Estimated by a model fitted to DFT

cubic diamond (C), P-Be pair (P_{C}–Beᵢ) by ML-estimated HSE (remark: shallow levels aren't counted) => E_CBM - E(-/2-) 0.01 eV
rhombohedral perovskite AlLaO₃, Si-Zn pair (SiAl–ZnLa) by ML-HSE (remark: shallow levels aren't counted) => E_CBM - E(0/2-) 0.37 eV
cubic Sc₂O₃, B-Lu pair (BSc–LuSc) by estimated HSE (remark: shallow levels aren't counted) => E_CBM - E(+/0) 4.92 eV
bixbyite In2O3 (Ia-3), Al on In's site next to Si on O's site by ML-predicted HSE (remark: shallow levels aren't counted) => E_CBM - E(6+/4+) 1.19 eV
h-BN (#194), Mo-vacancy pair (MoB–VN) by ML-estimated HSE (remark: shallow levels aren't counted) => E_CBM - E(+/0) 3.11 eV
beta-Si₃N₄, Ca-O pair (Ca_{Si}–Oᵢ) by surrogate HSE (remark: shallow levels aren't counted) => E_CBM - E(-/2-) 3.78 eV
2H-MoS₂, Ca-W pair (CaMo–WMo) by ML-HSE (remark: shallow levels aren't counted) => E_CBM - E(0/-) 1.21 eV
alpha-quartz SiO2 (P3221), Na on Si's site next to Y on Si's site by ML-HSE (remark: shallow levels aren't counted) => E_CBM - E(2-/3-) 3.04 eV
wurtzite AlN (P63mc), Si on N's site next to Zn on Al's site by ML-estimated HSE (remark: shallow levels aren't counted) => E_CBM - E(0/-) 2.8 eV
β-Ga₂O₃ (#12), Cd-Na pair (Cd_{Ga}–Naᵢ) by ML-HSE (remark: shallow levels aren't counted) => E_CBM - E(2+/+) 3.9 eV
baddeleyite (ZrO₂), Mn-vacancy pair (MnZr–VZr) by ML-estimated HSE (remark: shallow levels aren't counted) => E_CBM - E(-/2-) 3.22 eV
ordered Hf₀.₅Zr₀.₅O₂ (#7), In-Li pair (InHf–LiZr), ordered alloy phase by ML-estimated HSE (remark: shallow levels aren't counted) => E_CBM - E(-/2-) 4.16 eV
diamond-cubic Ge (Fd-3m), Be on Ge's site next to a vacancy of Ge by ML-predicted HSE (remark: shallow levels aren't counted) => E_CBM - E(2-/3-) 0.12 eV
zinc blende Si₀.₅Ge₀.₅, B-Nb pair (BGe–NbGe), ordered alloy phase by ML-HSE (remark: shallow levels aren't counted) => E_CBM - E(0/-) 0.13 eV
rutile GeO₂ (#136), Lu-Fe pair (Lu_{Ge}–Feᵢ) by ML-HSE (remark: shallow levels aren't counted) => E_CBM - E(+/0) 1.28 eV
m-HfO₂, B-Mg pair (BHf–MgHf) by ML-estimated HSE (remark: shallow levels aren't counted) => E_CBM - E(3-/4-) 0.05 eV
3C-SiC (F-43m), Ni on C's site next to vanadium (V, which isn't a vacancy) on C's site by ML-predicted HSE (remark: shallow levels aren't counted) => E_CBM - E(2+/+) 1.5 eV
c-Si, P-Na pair (P_{Si}–Naᵢ) by estimated HSE (remark: shallow levels aren't counted) => E_CBM - E(2+/0) 0.3 eV
ZnGaInO₄ (#10), Ta-vacancy pair (TaIn–VGa), ordered alloy phase by ML-estimated HSE (remark: shallow levels aren't counted) => E_CBM - E(2+/0) 1.99 eV
fluorite CaF₂, Sb-Si pair (SbCa–SiCa) by ML-HSE (remark: shallow levels aren't counted) => E_CBM - E(3-/5-) 0.26 eV
α-SnO (#129), B-Fe pair (BSn–FeSn) by ML-predicted HSE (remark: shallow levels aren't counted) => E_CBM - E(+/0) 0.24 eV
α-Al₂O₃ (#167), Be-S pair (BeAl–SO) by ML-predicted HSE (remark: shallow levels aren't counted) => E_CBM - E(3+/+) 6.5 eV
zinc blende ZnS, Mg-F pair (Mg_{Zn}–Fᵢ) by surrogate HSE (remark: shallow levels aren't counted) => E_CBM - E(+/0) 3.15 eV
cubic BAs (#216), B-Ni pair (Bᵢ–Niᵢ) by ML-HSE (remark: shallow levels aren't counted) => E_CBM - E(+/0) 0.93 eV